Machine-learning estimates, not calculations

With surrogate HSE06, we obtain for the first-neighbour pair formed by the In-on-Si substitution and Pd occupying one Si site in diamond cubic Si (space group Fd-3m) (remark: shallow levels aren't counted) a +1/0 ionization level above the VBM of 0.45 eV.
Calculations on the 1NN complex of one Si atom in place of a host Te atom with H at an interstitial site in ZnTe (space group F-43m) with estimated HSE06 yield a binding energy evaluated at the conduction band's bottom of -0.41 eV.
Calculations on a single Li interstitial with a single N atom replacing C as its nearest neighbour in diamond with surrogate HSE06 yield a charge-neutral pair binding energy of 3.65 eV.
With ML-estimated HSE06, we obtain for Ag at a site normally held by Zn as a nearest neighbour of K on the Zn sublattice in wurtzite ZnO (remark: shallow levels aren't counted) a (-1/-2) level measured from the valence band maximum of 1.76 eV.
Calculations on the As_N-Lu_Ga pair in wurtzite GaN with ML-estimated HSE06 (remark: shallow levels aren't counted) yield a ε(+4/+2) above the valence band maximum of 0.02 eV.
With ML-predicted HSE06, we obtain for a single Be interstitial as a nearest neighbour of the Ta_In substitutional defect in zinc-blende InP a charge-conserving binding energy for Ta_In(0) + Be_i(0) → Ta_In–Be_i(0) of 0.58 eV.
Calculations on a C_O substitution paired with a Be interstitial in ferroelectric orthorhombic HfO2 with ML-HSE06 yield a binding energy of the complex formed via C_O(-2) + Be_i(0) → C_O–Be_i(-2) of 0.62 eV.
Calculations on mobile interstitial Mn in the +3 charge state in Sc2O3 (space group Ia-3) (bixbyite) with estimated r2SCAN yield a migration barrier of 1.26 eV.
With estimated HSE06, we obtain for one Cd atom in place of a host Ga atom and H at an interstitial site on neighbouring sites in β-Ga2O3 a binding energy (positive if they attract) (Fermi level at mid-gap) of 0.69 eV.
With ML-estimated HSE06, we obtain for the O_S-Sc_Mo pair in 2H-MoS2 (space group P63/mmc) (remark: shallow levels aren't counted) a ε(-1/-2) referenced to the valence band edge of 0.72 eV.
With surrogate HSE06, we obtain for In at a site normally held by Al and Be occupying one Al site on neighbouring sites in wurtzite AlN a binding energy (positive if they attract) (between neutral defects) of 0.09 eV.
Calculations on one Ca atom in place of a host Ge atom adjacent to a single Si atom replacing Ge in tetragonal GeO2 with ML-estimated HSE06 yield an association energy for Ca_Ge(-2) + Si_Ge(0) → Ca_Ge–Si_Ge(-2) of 0.14 eV.
With ML-predicted r2SCAN, we obtain for vacancy-mediated yttrium diffusion in MgO (space group Fm-3m) (rock-salt, on Mg's site, paired with a vacancy of Mg, charge -1) a long-range migration barrier of 2.93 eV.
Calculations on the Sb_C-F_i complex in 4H-SiC (space group P63mc) with surrogate HSE06 yield a binding energy (positive if they attract) (Sb_C(+1) + F_i(-1) → Sb_C–F_i(0)) of 0.88 eV.
Calculations on a single Si atom replacing Al with the Ag-on-Al substitution as its nearest neighbour in zinc-blende AlAs with ML-HSE06 yield a fixed-charge binding energy (q = +1) of 0.21 eV.
With ML-predicted HSE06, we obtain for a Be atom at an interstitial site beside a Pd_Ge substitution in SiGe, ordered as zinc blende (the real alloy is random) a charge-conserving binding energy for Pd_Ge(0) + Be_i(+2) → Pd_Ge–Be_i(+2) of 0.6 eV.
Calculations on the Ga_As-Na_i pair in zinc-blende GaAs with ML-estimated HSE06 yield a binding energy in the neutral charge state of 1.45 eV.
Calculations on a missing tungsten atom paired with a K_i interstitial in 2H-WSe2 (space group P63/mmc) with surrogate HSE06 (remark: shallow levels aren't counted) yield a -1/-2 thermodynamic level (from VBM) of 0.97 eV.
Calculations on a complex of Sc replacing a Ca atom and a Li atom at an interstitial site in CaF2 (space group Fm-3m) with ML-HSE06 yield a charge-conserving binding energy for Sc_Ca(+1) + Li_i(+1) → Sc_Ca–Li_i(+2) of -0.3 eV.
With ML-predicted HSE06, we obtain for Ge substituting for Cd as a nearest neighbour of a single K atom replacing Cd in sphalerite-type CdTe (remark: shallow levels aren't counted) a thermodynamic +1/-1 level above the valence band of 1.12 eV.
Calculations on the 1NN complex of a single N interstitial with the In monovacancy in In0.5Ga0.5As, with In and Ga in alternate (001) planes (the real alloy is mostly random) with ML-predicted HSE06 yield a pair binding energy (v_In(-1) + N_i(0) → v_In–N_i(-1)) of 1.66 eV.
Calculations on the first-neighbour pair formed by one O atom in place of a host N atom and In at a site normally held by B in h-BN (space group P63/mmc) with ML-estimated HSE06 yield a complex binding energy for total charge -1 of 4.32 eV.
With ML-predicted HSE06, we obtain for Ge on Al's site next to Na on Al's site in α-Al2O3 a binding energy (positive if they attract) (Ge_Al(-1) + Na_Al(-2) → Ge_Al–Na_Al(-3)) of -0.57 eV.
With ML-predicted HSE06, we obtain for a nearest-neighbor pair of a Ni_i interstitial and a lanthanum atom occupying a beryllium site in wurtzite BeO (space group P63mc) (remark: shallow levels aren't counted) a +2/+1 level below the conduction band minimum of 5.68 eV.
With ML-estimated HSE06, we obtain for S on O's site next to interstitial Ni in bixbyite In2O3 (space group Ia-3) (remark: shallow levels aren't counted) a +1/0 ionization level above the VBM of 2.38 eV.
With ML-estimated HSE06, we obtain for the Mg_Al substitutional defect and C occupying one Al site on neighbouring sites in rhombohedral LaAlO3 a binding energy of the pair in charge state 0 of 0.39 eV.
With estimated HSE06, we obtain for Nb substituting for Ga with Mg at a site normally held by Ga as its nearest neighbour in zinc-blende GaP (space group F-43m) a binding energy, neutral complex from neutral partners of 1.53 eV.
Calculations on the 1NN complex of the Cd_Sr substitutional defect with one Be atom in place of a host Ti atom in tetragonal SrTiO3 (space group I4/mcm) with ML-estimated HSE06 yield a binding energy (positive if they attract) (between neutral defects) of 0.2 eV.
With ML-predicted HSE06, we obtain for the 1NN complex of F at a site normally held by S with Cl at a site normally held by S in zinc-blende ZnS a binding energy of the pair in charge state 0 of 0.81 eV.
Calculations on the Zr-on-Si substitution and one Ti atom in place of a host Si atom on neighbouring sites in β-Si3N4 with surrogate HSE06 yield a binding energy (Fermi level at mid-gap) of 0.09 eV.
Calculations on the Hf_Si-Lu_Si pair in α-quartz SiO2 (space group P3221) with ML-predicted HSE06 yield an association energy for Hf_Si(0) + Lu_Si(0) → Hf_Si–Lu_Si(0) of 0.38 eV.
Calculations on Y on Ti's site next to interstitial K in anatase TiO2 with estimated HSE06 yield a pair binding energy for a Fermi level at the conduction band's bottom of 0.08 eV.